amorphous 63.2HfO2-14La2O3-19.9ZrO2-2.9Sc2O3 (mol%) was studied in ML-r2SCAN meta-GGA (remark: a learned potential made the glass), where its static dielectric constant equals 22.
amorphous 58.9TeO2-22.7La2O3-18.4ZnO (mol%) was studied in ML-r2SCAN meta-GGA (remark: a learned potential made the glass), where its static dielectric constant equals 18.
amorphous 23.5Y2O3-38.3HfO2-38.3WO3 (mol%) was studied in ML-r2SCAN meta-GGA (remark: a learned potential made the glass), where its static dielectric constant equals 16.
amorphous 66.3ZnO-22.7Ga2O3-11ZrO2 (mol%) was studied in ML-r2SCAN meta-GGA (remark: a learned potential made the glass), where its static dielectric constant equals 13.
amorphous Si92Ir8 oxynitride with 79% N was studied in ML-r2SCAN meta-GGA (remark: a learned potential made the glass), where its static dielectric constant equals 8.
Within ML-r2SCAN meta-GGA, amorphous Ge26Te62Se12 (remark: a learned potential made the glass) is found to have a static dielectric constant of 23.
Within ML-r2SCAN meta-GGA, amorphous Sb29Te11Se57Si3 (remark: a learned potential made the glass) is found to have a static dielectric constant of 26.
amorphous Si13C41H46 (2.395 g/cm3) was studied in ML-r2SCAN meta-GGA (remark: a learned potential made the glass), where its static dielectric constant equals 6.8.
Within ML-r2SCAN meta-GGA, amorphous Ta35N65 (2.800 g/cm3) (remark: a learned potential made the glass) is found to have a static dielectric constant of 21.
amorphous Ba52Te24Se24 was studied in ML-r2SCAN meta-GGA (remark: a learned potential made the glass), where its static dielectric constant equals 17.
amorphous Mg0.86B0.14O0.701N0.246 was studied in ML-r2SCAN meta-GGA (remark: a learned potential made the glass), where its static dielectric constant equals 10.
Within ML-r2SCAN meta-GGA, amorphous 37Al2O3-39.7SiO2-23.3CaO (mol%) (remark: a learned potential made the glass) is found to have a static dielectric constant of 8.